formula & space group & functional & result \\
\hline
F-43m ZnS(110) on Imma Zn2SnO4(100) [spinel (110)] & - & ML-r²SCAN+rVV10 with HSE06 band edges & valence offset (film less substrate) 1.07 eV \\
Y2MnRh4P3 & P-4m2 & ML-r²SCAN & formation energy -1.12 eV/atom \\